Learned estimates of DFT results for known or invented materials

W3Ta3B4 (Amm2, No. 38) by ML-r²SCAN -> predicted band gap 0.00 eV